RbLaSe$_{2}$(0001)/zinc-blende BN(110) interface, lattice match 2 | ML-r2SCAN+rVV10 | interface dipole: -1.40 eV
SrHBr(001)/AlN(0001)A interface | ML-r2SCAN+rVV10 | interface dipole: 0.38 eV
Pt$_{2}$B(10$\bar{1}$0)/BeTe(110) interface | ML-r2SCAN+rVV10 | interface dipole: 0.75 eV
ScRh$_{3}$(100)/La$_{2}$Hf$_{2}$O$_{7}$(110) interface | ML-r2SCAN+rVV10 | interface dipole: 1.60 eV